Co₁₂Sn₂Sb₃₆Pb (No. 58) / ML-r2SCAN / predicted band gap: 0.0 eV
amorphous As28Sb18S35Se19 / ML-r2SCAN+D3 (remark: a learned potential made the glass) / predicted gap without tail states: 1.7 eV
CsAlSe₂O₈ (No. 164), Se_Al, growth conditions giving the lowest defect formation energy / ML-r2SCAN with HSE06 band edges (remark: further charges may be stable) / formation energy with Fermi level in mid gap: 1.2 eV
Ca₂ScNi₃Mg₄ (No. 115) / ML-r2SCAN / plasma frequency: 3.7 eV